Task: estimate the ML-r²SCAN+rVV10 result for CsTbMo2O8 [Pccm, no. 49].
Answer: hole mass 4.0 m_e

Task: estimate the ML-r²SCAN+rVV10 with HSE06 band edges result for the CuI (110) [F-43m]/Rb2SnCl6 (100) [Fm-3m] heterojunction.
Answer: valence offset (film less substrate) 2.12 eV

Task: estimate the ML-DD-RSH-CAM result for K on Ba's site in BaCO3 [Pmmn] (remark: further charges may be stable).
Answer: transition level above valence band (0/-1) 1.78 eV

Q: What does ML-r²SCAN with hybrid band edges give for an amorphous Ta0.7Y0.3O2.2/Si gate stack (remark: a learned potential made the glass; this method failed a lab check)?
A: The electron barrier is 0.90 eV.

Q: What does ML-DFT-r2SCAN give for CoFe2Te4 [C2/m, no. 12]?
A: The bulk modulus is 46.6 GPa.

Task: estimate the ML-r²SCAN with HSE06 band edges result for the VZn3/Si (111) contact, with interfacial Ga (remark: this method failed a lab check).
Answer: electron barrier 0.61 eV

Q: What does ML-DFT-r2SCAN give for amorphous Si76Ta24 oxynitride with 36% N (remark: a learned potential made the glass)?
A: The formation energy is -2.13 eV/atom.

Task: estimate the ML-r²SCAN+rVV10 with HSE06 band edges result for MgB4 (100) [Pnma] contacted by MoO2 (100) [P42/mnm] (remark: this method failed a lab check).
Answer: electron barrier 1.22 eV

Task: estimate the ML-DFT-r2SCAN result for melt-quenched amorphous Sr0.45Te0.32Sc0.23Ox (remark: a learned potential made the glass).
Answer: formation energy -2.60 eV/atom

Task: estimate the ML-DD-RSH-CAM result for interstitial Ag in Ag3NSO3 [R3c] (remark: further charges may be stable).
Answer: transition level above valence band (+1/0) 2.96 eV

Q: What does ML-DFT-r2SCAN give for CsCl-type KI(1 1 0)?
A: The surface energy is 0.16 J/m².

Q: What does ML-r²SCAN+rVV10 give for melt-quenched amorphous Sn0.52In0.23Mg0.14Ga0.11Ox (remark: a learned potential made the glass)?
A: The density is 6.22 g/cm³.

Task: estimate the ML-DFT-r2SCAN result for Ni3CdN [Pm-3m, no. 221].
Answer: resistivity at 300 K 40.4 μΩ cm

Q: What does ML-DFT-r2SCAN give for a dilute P solute in Al [Fm-3m]?
A: The heat of solution from its element is 0.69 eV.

Q: What does ML-r²SCAN+rVV10 give for Sr2B2O5 (101) [P21/c]/As2Te3 (201) [C2/m] (remark: this method failed a lab check)?
A: The work of separation is 0.30 J/m².

Task: estimate the ML-DFT-r2SCAN result for PdYBi6(2 0 1) [P4/mmm, no. 123].
Answer: work function 4.02 eV